a-W15Ga6Te79 (at.%)
functional: ML-r²SCAN
remark: a learned potential made the glass
static relative permittivity εr: 25.3

a-(ZrO2)0.78(Ta2O5)0.099(SrO)0.121
functional: ML-r²SCAN
remark: a learned potential made the glass
static relative permittivity εr: 21.6

a-(HfO2)0.701(La2O3)0.201(Ga2O3)0.097
functional: ML-r²SCAN
remark: a learned potential made the glass
static relative permittivity εr: 19.9

a-La0.74Zr0.26O1.11N0.35
functional: ML-r²SCAN
remark: a learned potential made the glass
static relative permittivity εr: 27.2

a-Si0.59Sc0.25Al0.16O0.72N0.72
functional: ML-r²SCAN
remark: a learned potential made the glass
static relative permittivity εr: 10.6

a-Ge16B38Se46 (at.%)
functional: ML-r²SCAN
remark: a learned potential made the glass
static relative permittivity εr: 11.3

a-(HfO2)0.48(La2O3)0.117(ZrO2)0.223(TiO2)0.179
functional: ML-r²SCAN
remark: a learned potential made the glass
static relative permittivity εr: 22.4

a-(SiO2)0.551(Al2O3)0.254(La2O3)0.196
functional: ML-r²SCAN
remark: a learned potential made the glass
static relative permittivity εr: 10.6